Estimates for ideal, clean interfaces

| formula | functional | remark | result |
|---|---|---|---|
| P-1 HfZrO4(001) [baddeleyite (001)] on Pmc21 AlInN2(010) [wurtzite (10-10)] | ML-r2SCAN+rVV10 | - | work per unit area to separate the interface into two free surfaces 1.7 J/m2 |
| tetragonal TaO₂(100) on top of tetragonal KAlF₄(102) | ML-r2SCAN+rVV10 | this method failed a lab check: work of separation | work per unit area to separate the interface into two free surfaces 0.7 J/m2 |
| hexagonal Zn(101̄0) on top of hexagonal Ni₃N(101̄1) | ML-r2SCAN+rVV10 | - | work per unit area to separate the interface into two free surfaces 3.8 J/m2 |
| Bi(0001) coating on ZnF₂(100) | ML-r2SCAN+rVV10 | this method has passed no lab check, and failed one on pairs that react | reversible work per unit area to separate the interface into two free surfaces 0.3 J/m2 |
| cubic Ni₃Si(100) on top of tetragonal HfH₂(101) | ML-r2SCAN+rVV10 | - | work per unit area to separate the interface into two free surfaces 3.9 J/m2 |
| Pm-3m ThRh3(100) on Pnma YCuS2(100) | ML-r2SCAN+rVV10 | this method failed a lab check: work of separation | work per unit area to separate the interface into two free surfaces 2.6 J/m2 |
| trigonal ZrS₂(0001) on top of rhombohedral YI₃(0001) | ML-r2SCAN+rVV10 | - | work per unit area to separate the interface into two free surfaces 0.2 J/m2 |
| cubic NdCd(111) on top of hexagonal TaB₂(0001) | ML-r2SCAN+rVV10 | - | work per unit area to separate the interface into two free surfaces 3.8 J/m2 |
| Pb(001) coating on β-gallia-structured Al₂O₃(100) | ML-r2SCAN+rVV10 | this method failed a lab check: a work of adhesion's change between two substrates | reversible work per unit area to separate the interface into two free surfaces 0.4 J/m2 |
| monoclinic Cu₆Sn₅(001) on top of cubic TbMg(110) | ML-r2SCAN+rVV10 | - | work per unit area to separate the interface into two free surfaces 2.2 J/m2 |
| P63/mmc Cr2AlC(0001) on P-3m1 CaI2(0001) | ML-r2SCAN+rVV10 | this method failed a lab check: work of separation | work per unit area to separate the interface into two free surfaces 0.2 J/m2 |
| P-3m1 TiSe2(0001) on Pm-3m LaPb3(111) | ML-r2SCAN+rVV10 | - | work per unit area to separate the interface into two free surfaces 0.8 J/m2 |
| hexagonal ZrTe(101̄0) on top of cubic Cu(111) | ML-r2SCAN+rVV10 | - | work per unit area to separate the interface into two free surfaces 1.2 J/m2 |
| monoclinic CoGe(001) on top of tetragonal MnIr(110) | ML-r2SCAN+rVV10 | - | work per unit area to separate the interface into two free surfaces 4.3 J/m2 |
| tetragonal AlInAs₂(112) [zincblende (110)] on top of cubic CeO₂(111) | ML-r2SCAN+rVV10 | - | work per unit area to separate the interface into two free surfaces 1 J/m2 |
| cubic CoSi(111) on top of hexagonal MoP(0001) | ML-r2SCAN+rVV10 | - | work per unit area to separate the interface into two free surfaces 5.1 J/m2 |
| cubic MgCu₂(110) on top of hexagonal Nb₃S₄(101̄0) | ML-r2SCAN+rVV10 | - | work per unit area to separate the interface into two free surfaces 1.9 J/m2 |
| tetragonal FePt(001) on top of cubic Ti₃AlN(110) | ML-r2SCAN+rVV10 | - | work per unit area to separate the interface into two free surfaces 5 J/m2 |
| Pm-3n V3Sb(100) on Pm-3n W(100) | ML-r2SCAN+rVV10 | - | work per unit area to separate the interface into two free surfaces 5.8 J/m2 |
| hexagonal CuAlO₂(112̄0) on top of tetragonal ZnF₂(101) | ML-r2SCAN+rVV10 | - | work per unit area to separate the interface into two free surfaces 1.6 J/m2 |
| Au(001) coating on LaPO₄(001) | ML-r2SCAN+rVV10 | this method failed a lab check: a work of adhesion's change between two substrates | reversible work per unit area to separate the interface into two free surfaces 0.7 J/m2 |
| I4/mmm TiH2(112) on Fm-3m CaF2(110) | ML-r2SCAN+rVV10 | this method failed a lab check: work of separation | work per unit area to separate the interface into two free surfaces 0.9 J/m2 |
| cubic Mg₂Sn(111) on top of orthorhombic SrHfO₃(010) | ML-r2SCAN+rVV10 | - | work per unit area to separate the interface into two free surfaces 1.2 J/m2 |
| P-3m1 SrMg2As2(0001) on Ibam SiS2(010) | ML-r2SCAN+rVV10 | - | work per unit area to separate the interface into two free surfaces 0.3 J/m2 |